Machine-learning estimates, not calculations

CoSn(0001) (P6/mmm)/SrSn(010) (Cmcm) interface | estimated r2SCAN+rVV10 | work of separation 1.51 J/m²
NbP(001) (I4₁md)/HfSi(110) (Pnma) interface | estimated r2SCAN+rVV10 | work of separation 3.46 J/m²
PbTiO₃(100) (Pm3̄m)/Cu₂HgGeS₄(001) (I4̄2m) interface | estimated r2SCAN+rVV10 | work of separation 0.91 J/m²
YSi₂(001) (I4₁/amd)/ZnS(100) (F4̄3m) interface | estimated r2SCAN+rVV10 (remark: this method failed a lab check: work of separation) | work of separation 1.58 J/m²
Ta(110) (Im3̄m)/CaBr₂(010) (Pnnm) interface | estimated r2SCAN+rVV10 (remark: this method failed a lab check: work of separation) | work of separation 0.72 J/m²
Co(101̄1) (P6₃/mmc)/FeNi(101) (P4/mmm) interface | estimated r2SCAN+rVV10 | work of separation 5.16 J/m²
Ba(110)–RuO₂(110) (rutile type) interface | estimated r2SCAN+rVV10 (remark: this method has passed no lab check, and failed one on pairs that react) | work of separation 3.15 J/m²
Ti₂O(101̄0) (P3̄m1)/PtSi(011) (Pnma) interface | estimated r2SCAN+rVV10 | work of separation 3.95 J/m²